Machine-learning estimates, not calculations

crystal  method  remark  interfacial work of separation [J/m2]
Ti₄O₅(100)/BaZrO₃(100) interface  surrogate r2SCAN+rVV10  this method failed a lab check: work of separation  1.7